Estimated by a model fitted to DFT

When Zr substituting for In neighboring Cr in an interstitial position in bixbyite In2O3 is calculated with estimated DFT-HSE06, the complex binding energy (energy released on pairing) for (Zr_In–Cr_i)^{•} formed from Zr_In^{•} + Cr_i^{×} is 0.13 eV.
We ran ML-DFT-HSE06 on a N interstitial neighboring vanadium in an interstitial position in GaN and found that its complex binding energy (energy released on pairing) for p-type limit, EF = Ev is -1.01 eV.